Surrogate-model predictions

{"formula": "cubic boron monoarsenide", "case": "In–P complex (In_B–P_As)", "xc": "ML-estimated DFT-HSE06", "complex binding energy for (In_B–P_As)^0 from In_B^0 + P_As^0 (positive means attraction) [eV]": 0.28}
{"formula": "alpha-aluminum(III) oxide", "sg": "#167", "case": "Ta–Cr complex (Ta_Al–Cr_i)", "xc": "ML-DFT-HSE06", "remark": "shallow levels aren't counted", "ε(0/−) − E_v [eV]": 7.06}
{"formula": "zinc-blende AlAs", "sg": "F-43m", "case": "interstitial As next to interstitial Mn", "xc": "ML-predicted DFT-HSE06", "complex binding energy for (As_i–Mn_i)^+ from As_i^0 + Mn_i^+ (positive means attraction) [eV]": 1.23}
{"formula": "α-tin(II) oxide", "case": "N–N complex (N_O–N_O)", "xc": "ML-estimated DFT-HSE06", "complex binding energy for (N_O–N_O)^0 from N_O^- + N_O^- + 2 h⁺ (positive means attraction) [eV]": 0.56}
{"formula": "ordered zincblende In0.5Ga0.5As", "case": "interstitial H diffusion, q=-1", "xc": "ML-predicted DFT-r2SCAN", "migration barrier [eV]": 0.72}
{"formula": "bixbyite diindium trioxide", "case": "interstitial W diffusion, q=+3", "xc": "ML-estimated DFT-r2SCAN", "migration barrier [eV]": 1.66}
{"formula": "monoclinic hafnium(IV) oxide", "case": "V_O-mediated Se_O diffusion, q=0", "xc": "estimated DFT-r2SCAN", "migration barrier [eV]": 3.18}
{"formula": "tetragonal strontium titanium trioxide", "sg": "#140", "case": "Zr–Co complex (Zr_Sr–Co_i)", "xc": "ML-DFT-HSE06", "complex binding energy for (Zr_Sr–Co_i)^3+ from Zr_Sr^2+ + Co_i^+ (positive means attraction) [eV]": 0.3}